Surrogate-model predictions

monoclinic HfO2, Na_Hf substitution next to Y in place of one Hf atom by ML-HSE06 (remark: shallow levels aren't counted) → +1/0 charge-state transition energy above the VBM 0.49 eV